{"compound": "CaMgGa3", "space_group": "I-4m2, tetragonal", "method": "ML-r2SCAN", "bulk resistivity at room temperature [uOhm cm]": 15.1}
{"compound": "Ga9Co3Tc4", "space_group": "R3, rhombohedral", "method": "ML-r2SCAN", "bulk resistivity at room temperature [uOhm cm]": 121}
{"compound": "Sr2PdGa10", "space_group": "I4/mmm, tetragonal", "method": "ML-r2SCAN", "bulk resistivity at room temperature [uOhm cm]": 22.0}
{"compound": "Y4Ir4Si3", "space_group": "C2/c, monoclinic", "method": "ML-PBEsol", "bulk resistivity at room temperature [uOhm cm]": 134}
{"compound": "P9S7N2", "space_group": "P-6m2, hexagonal", "method": "ML-PBEsol", "bulk resistivity at room temperature [uOhm cm]": 59}
{"compound": "ScHf2C3", "space_group": "P-3m1, trigonal", "method": "ML-PBEsol", "bulk resistivity at room temperature [uOhm cm]": 8.9}
{"compound": "La5Te2", "space_group": "C2/c, monoclinic", "method": "ML-r2SCAN", "bulk resistivity at room temperature [uOhm cm]": 256}
{"compound": "LiB12", "space_group": "I-42m, tetragonal", "method": "ML-PBEsol", "bulk resistivity at room temperature [uOhm cm]": 35.1}
{"compound": "ZnCo2", "space_group": "Cmmm, orthorhombic", "method": "ML-r2SCAN", "bulk resistivity at room temperature [uOhm cm]": 6.7}
{"compound": "Zr3HgLa", "space_group": "Pnma, orthorhombic", "method": "ML-r2SCAN", "bulk resistivity at room temperature [uOhm cm]": 135}
{"compound": "Y4RhSb", "space_group": "P21/m, monoclinic", "method": "ML-r2SCAN", "bulk resistivity at room temperature [uOhm cm]": 154}
{"compound": "YbGa2N2", "space_group": "P63/mmc, hexagonal", "method": "ML-r2SCAN", "bulk resistivity at room temperature [uOhm cm]": 30.4}
{"compound": "Ti3MoN5", "space_group": "P2/m, monoclinic", "method": "ML-r2SCAN", "bulk resistivity at room temperature [uOhm cm]": 77}
{"compound": "Ca3La6Y4Sn12", "space_group": "P6/mmm", "method": "ML-PBEsol with spin–orbit coupling", "bulk resistivity at room temperature [uOhm cm]": 130}
{"compound": "TbNiBC", "space_group": "P4/nmm, tetragonal", "method": "ML-r2SCAN", "bulk resistivity at room temperature [uOhm cm]": 18.1}
{"compound": "NiRu3", "space_group": "Pmmm", "method": "ML-r2SCAN", "bulk resistivity at room temperature [uOhm cm]": 17.1}